Formula; Theory; Remark; Young modulus [GPa]
amorphous In67Sn31W2 oxide; ML-r²SCAN+rVV10; a learned potential made the glass; 112
non-crystalline Ge17Sb33Se28S22; ML-r²SCAN+rVV10; a learned potential made the glass; 23.0
non-crystalline (Al2O3)0.347(SiO2)0.611(Nb2O5)0.042; ML-r²SCAN+rVV10; a learned potential made the glass; 93
non-crystalline Hf0.52Si0.42P0.06O0.698N0.888; ML-r²SCAN+rVV10; a learned potential made the glass; 157
a-Co75Hf8Si12B5; ML-r²SCAN; "a learned potential made the glass; the modulus is about 15% above a fully relaxed glass's"; 162
amorphous W71B20N9; ML-r²SCAN; "a learned potential made the glass; the modulus is about 15% above a fully relaxed glass's"; 263
non-crystalline (BaO)0.476(B2O3)0.22(SiO2)0.305; ML-r²SCAN+rVV10; a learned potential made the glass; 45.2
amorphous Ti66La20Mg14 oxide; ML-r²SCAN+rVV10; a learned potential made the glass; 112
non-crystalline Ge29Si7As40Te24; ML-r²SCAN+rVV10; a learned potential made the glass; 34.2
amorphous Ba40Al25Si21Zr14 oxide; ML-r²SCAN+rVV10; a learned potential made the glass; 62
non-crystalline (La2O3)0.331(TeO2)0.621(Al2O3)0.048; ML-r²SCAN+rVV10; a learned potential made the glass; 53
non-crystalline (Lu2O3)0.46(Al2O3)0.43(La2O3)0.11; ML-r²SCAN+rVV10; a learned potential made the glass; 116